In3Nb14Sc9WZr (#123) by ML-r2SCAN → interband ε2 (3 eV) 16
La3C4N2 (Pmmm) by ML-r2SCAN → interband ε2 (3 eV) 2.6
GeSb2Sc13Si8 (#79) by ML-r2SCAN → interband ε2 (3 eV) 13
AuBi3PdRu4V3 (#119) by ML-r2SCAN → interband ε2 (3 eV) 22
AlCu3Si2 (#164) by ML-r2SCAN → interband ε2 (3 eV) 15
GaLaPd (#194) by ML-r2SCAN → interband ε2 (3 eV) 9
BaCuRu2 (R3m) by ML-r2SCAN → interband ε2 (3 eV) 14
Au2Ca2In3 (#12) by ML-r2SCAN → interband ε2 (3 eV) 8
HfIr4Sn6 (I-42m) by ML-r2SCAN → interband ε2 (3 eV) 17
CuFeLa (#12) by ML-r2SCAN → interband ε2 (3 eV) 13
Ta3NbCo (C2/m) by ML-r2SCAN → interband ε2 (3 eV) 18
Ir10La14Pd2RhRu (#8) by ML-r2SCAN → interband ε2 (3 eV) 17
Ag2La5Pd5 (#12) by ML-r2SCAN → interband ε2 (3 eV) 12
OScTm3 (#221) by ML-r2SCAN → interband ε2 (3 eV) 9
Al5V12Zn2Ni5 (P63/mmc) by ML-r2SCAN → interband ε2 (3 eV) 18
Au4InPt2 (#12) by ML-r2SCAN → interband ε2 (3 eV) 10
AgPd4Zn8 (#25) by ML-r2SCAN → interband ε2 (3 eV) 9
Er3Ge2Ru2Si (#63) by ML-r2SCAN → interband ε2 (3 eV) 13
Au2PtSc4 (#65) by ML-r2SCAN → interband ε2 (3 eV) 7.1
Sc2PtS (Cmcm) by ML-r2SCAN → interband ε2 (3 eV) 9
Ca2In3Ge2 (C2/m) by ML-r2SCAN → interband ε2 (3 eV) 13
Ba2Ni2US5 (C2/m) by ML-r2SCAN → interband ε2 (3 eV) 4.1
BaRhSiZn2 (#123) by ML-r2SCAN → interband ε2 (3 eV) 14
Rh2RuGa (Fm-3m) by ML-r2SCAN → interband ε2 (3 eV) 18
Bi6NbO12 (#148) by ML-r2SCAN → interband ε2 (3 eV) 1.2
Bi3MgPd12 (#123) by ML-r2SCAN → interband ε2 (3 eV) 13
Ag3AlAu2GaMg4 (#189) by ML-r²SCAN+rVV10 → interband ε2 (3 eV) 10
RhTa3 (#223) by ML-r2SCAN → interband ε2 (3 eV) 18
In9Pd2Sr3 (#166) by ML-r2SCAN → interband ε2 (3 eV) 11
GdWCr (I4mm) by ML-r2SCAN → interband ε2 (3 eV) 18
Sr2NiP3Ge4 (R-3m) by ML-r2SCAN → interband ε2 (3 eV) 14
Co3Fe4Ni (#123) by ML-r2SCAN → interband ε2 (3 eV) 18